## amorphous Si88Ca12 oxynitride with 35% N
ML-r2SCAN with HSE06's shift results
remark: a learned potential made the glass; this method failed a lab check
predicted optical band gap (Tauc): 5.4 eV

## monoclinic ZnRuMg6Ba2 in C2/m
ML-r²SCAN results
predicted VBM–CBM gap: 0.0 eV

## BiLu0.25Al0.75O3/CaSnO3 heterojunction, (001) orientation, at the in-plane lattice constant of KTa0.75Sb0.25O3
an ML model of a dielectric-dependent hybrid + spin-orbit coupling results
remark: this method failed a lab check
barrier height for electrons going from BiAl0.75Lu0.25O3 to CaSnO3: 0.4 eV

## P4O10 in I-43m
ML-HSE06 results
enthalpy of formation: -2.1 eV atom⁻¹

## LiAlZrGe2Ta2O13 in P21
ML-HSE06 results
enthalpy of formation: -2.6 eV atom⁻¹

## glassy Fe38Co16Ni28Zr18
ML-r²SCAN results
remark: a learned potential made the glass
E_form: -0.1 eV atom⁻¹

## monoclinic Pt4Ge2S3Se3 in P21, (001) surface
an ML model of the study of adsorption in HSE06 (starting from r2SCAN's structures) results
ΔE_S* (HSE06): 0.6 eV

## orthorhombic Cu3PSe2S2 in Fmm2, (010) surface
ML-r²SCAN results
specific surface energy: 0.3 J/m^2

## YMoB4 in Pbam, (010) surface, from the bulk band edges
ML-HSE06 results
ionization potential (IP): 4.5 eV

## orthorhombic ScLa3S6 in Pnnm, Sc and La on each other's sites, charge: 0
ML-r2SCAN+rVV10 results
energy cost of swapping two nearby atoms: 1.7 eV

## monoclinic ScCsS2 in C2/c, Sc and S on each other's sites, charge: 0
ML-r²SCAN results
energy cost of swapping two nearby atoms: 7.5 eV

## Pt (111) on top of TaN (10−10) (tungsten carbide type)
ML-r2SCAN+rVV10 results
remark: this method failed a lab check
ideal work of separation: 2.5 J/m^2

## hexagonal NiYO2 in P63/mmc
ML-r²SCAN results
electronic contribution to the dielectric constant from r2SCAN: 5.3

## Re3Y on top of a-ZrO2, with 7 interfacial O atoms per nm²
ML-r²SCAN results
remark: a learned potential made the glass; this method failed a lab check
EWF: 3.7 eV

## orthorhombic PtRh4La7 in Pmm2
ML-r²SCAN results
modulus of elasticity in shear: 14 GPa

## As2Se3 (010) contacted by ZrMo2 (110)
ML-r2SCAN+rVV10 with HSE06 band edges results
remark: this method failed a lab check
Schottky barrier to the conduction band: 1.2 eV